Surrogate-model predictions

Q: What does estimated HSE give for a defect pair of substitutional Ca on the Ga site and substitutional Ge on the Ga site in wurtzite gallium nitride in P63mc?
A: The complex binding energy (Ca_Ga⁰ + Ge_Ga⁺¹ → (Ca_Ga–Ge_Ga)⁺¹, positive = bound) is 0.25 eV.

Task: estimate the ML-HSE result for Hf on Sn's site next to N on O's site in alpha-SnO in P4/nmm.
Answer: complex binding energy (Hf_Sn⁰ + N_O⁻¹ → (Hf_Sn–N_O)⁻¹, positive = bound) -0.01 eV

Task: estimate the surrogate HSE result for Ca on Mo's site next to Y on Mo's site in 2H-MoS2 in P63/mmc.
Answer: complex binding energy (Ca_Mo⁻¹ + Y_Mo⁻¹ → (Ca_Mo–Y_Mo)⁻², positive = bound) 0.43 eV

Task: estimate the ML-predicted r²SCAN result for diffusion of interstitial Mn in corundum alumina (q=+2).
Answer: migration barrier 3.21 eV